Calculated results with some random noise added

zinc-blende GaAs, substitutional Mg on the Ga site next to the Si_As substitutional defect by approximate HSE06 → energy of the 0/-1 transition below the conduction band bottom 1.04 eV
β-Si3N4, C_N-C_Si complex by approximate HSE06 → charge-conserving binding energy for C_N(-1) + C_Si(-2) → C_N–C_Si(-3) -0.14 eV
BeO [P63mc], Pd migration by the interstitial mechanism, wurtzite, charge 0 by approximate HSE06 → activation energy for migration (within the (0 0 1) plane) 0.27 eV
cubic BN, C on N's site next to S on N's site by approximate HSE06 → transition level above valence band (+1/0) 0.7 eV
β-Ga2O3 [C2/m], Cl at an O site paired with Cl at an O site by approximate HSE06 → pair binding energy (Cl_O(+1) + Cl_O(+1) → Cl_O–Cl_O(+2)) 0.15 eV
monoclinic ZrO2 [P21/c], Ge_Zr-F_i complex by approximate HSE06 (remark: Ge_Zr–F_i can rearrange into a lower defect) → -1/-3 ionization level above the VBM 3.96 eV
4H-SiC, N_C-P_C pair by approximate HSE06 → stabilization energy of the pair in N_C(+1) + P_C(+1) + e⁻ → N_C–P_C(+1) 0.15 eV
silicon, nearest-neighbour pair of S at a site normally held by Si and the V_Si defect by approximate HSE06 → binding energy (positive if they attract) (S_Si(+1) + v_Si(0) → S_Si–v_Si(+1)) 2.31 eV